ML estimates for real and hypothetical materials (not first-principles results):

Calculations on an InP/Ga0.75In0.25As heterostructure (substrate: GaAs(001)) with ML-HSE06+SOC (remark: this method failed a lab check) yield a barrier height for holes going from InP to In0.25Ga0.75As of -0.39 eV.
Calculations on Cu3Au(111) on ScPO4(100) (zircon structure) with ML-r2SCAN+rVV10 (remark: this method failed a lab check) yield a W_sep of 0.61 J m-2.
With ML-r2SCAN with HSE06 band edges, we obtain for a silver-site vacancy in orthorhombic Ag2 Cu1 P1 S4 in Pmn2_1 (Δμ at the growth limit of lowest defect ΔHf) (remark: further charges may be stable) a formation energy with the Fermi level at midgap of -0.44 eV.
With ML-r2SCAN+rVV10 with HSE06 band edges, we obtain for the YP(100)/Cu3AsS4(010) interface (remark: this method failed a lab check) a Schottky barrier Φn of 0.32 eV.